Within ML-r2SCAN, CaAl12H12 in P31c is found to have a width of the widest forbidden frequency range between phonon bands of 900 cm⁻¹. Within ML-r²SCAN+U+rVV10, SnSbO2 in #13 is found to have a width of the widest forbidden frequency range between phonon bands of 30 cm⁻¹.